Surrogate-model predictions

At the ML-predicted HSE06 hybrid DFT level, an aluminum atom occupying a zinc lattice site complexed with a tin atom occupying a zinc lattice site in IGZO (P2/m, no. 10) (ordered alloy) shows a binding energy (positive if they attract) (Fermi level at mid-gap) of -0.61 eV. According to estimated r2SCAN meta-GGA, helium diffusing interstitially in corundum aluminum oxide (R-3c, no. 167) (q=+2) has a migration barrier of 3.06 eV. At the ML-predicted HSE06 hybrid DFT level, a boron atom occupying a gallium lattice site complexed with a cobalt interstitial defect in beta-gallium(III) oxide (remark: shallow levels aren't counted) shows a transition level above valence band (+3/+2) of 0.24 eV. According to ML-estimated HSE06 hybrid DFT, a boron atom occupying an indium lattice site complexed with a carbon atom occupying an oxygen lattice site in c-indium(III) oxide (remark: shallow levels aren't counted) has a transition level above valence band (+4/+2) of 2.35 eV.